Estimated by a model fitted to DFT

| formula | symmetry | case | theory | binding energy (positive if they attract) (Sn_Ge(0) + Sr_Ge(-2) → Sn_Ge–Sr_Ge(-2)) [eV] |
|---|---|---|---|---|
| rutile GeO2 | P42/mnm | Sr occupying one Ge site and Sn at a site normally held by Ge on neighbouring sites | ML-estimated HSE06 | -0.09 |